ML estimates for known or invented materials (not first-principles results).

| compound | symmetry | system | functional | remark | result |
|---|---|---|---|---|---|
| VBaTlO<sub>4</sub> | Pnma | - | ML-HSE06 | - | predicted energy band gap 4.61 eV |
| NTeBF<sub>4</sub>(210) | P2<sub>1</sub>2<sub>1</sub>2<sub>1</sub> | - | ML-r2SCAN+D3 | - | specific surface energy 0.18 J m⁻² |
| C<sub>6</sub>H<sub>8</sub>I<sub>2</sub>As<sub>2</sub>O<sub>2</sub>Zn | Pc | - | ML-HSE06 | - | predicted energy band gap 3.89 eV |
| YCu<sub>5</sub> on top of Si(110), with interfacial Pd | - | - | ML-r2SCAN with HSE06 band edges | this method failed a lab check | n-type SBH 0.50 eV |
| Gd<sub>4</sub>Y<sub>2</sub>Sr<sub>6</sub>O<sub>15</sub> | C2 | yttrium antisite on the gadolinium site (Y<sub>Gd</sub>), at the defect's most favorable μ limit | ML-r2SCAN with HSE06 band edges | further charges may be stable | defect formation enthalpy with the Fermi energy at midgap -0.10 eV |
| a-La<sub>0.8</sub>Al<sub>0.2</sub>O<sub>1.5</sub>/GaAs insulator-semiconductor interface | - | - | ML-r2SCAN with hybrid band edges | a learned potential made the glass; this method failed a lab check | electron barrier from GaAs into La<sub>0.8</sub>Al<sub>0.2</sub>O<sub>1.5</sub> 2.13 eV |
| amorphous Sb71Al29 oxynitride with 38% N | - | - | an ML model of a learned potential | - | density ρ 4.82 g/cm3 |
| PuNpBiO<sub>2</sub> | Cmcm | - | ML-r2SCAN | - | enthalpy of formation -2.56 eV atom⁻¹ |
| Cs2Rb2P2O7 | C2/m | - | ML-r2SCAN | - | B<sub>0</sub> 32.1 GPa |
| Ti<sub>2</sub>ZrN<sub>3</sub>(010) | Immm | - | an ML model of the study of adsorption in HSE06 (starting from r2SCAN's structures) | - | adsorption energy E<sub>ads</sub> of H at the HSE06 level -0.07 eV |
| a-SiO<sub>2</sub>/(Cs,V)O<sub>x</sub>/a-HfO<sub>2</sub> (Cs:V = 50:50 in the interlayer) | - | - | ML-r2SCAN | a learned potential made the glass; this method failed a lab check; the HfO2 is largely crystalline | ΔV<sub>th</sub> -1.273 V |
| crystalline Ta<sub>3</sub>AlN<sub>4</sub>/a-ZrO<sub>2</sub> gate stack | - | - | ML-r2SCAN | a learned potential made the glass | W<sub>sep</sub> (unrelaxed) 2.29 J m⁻² |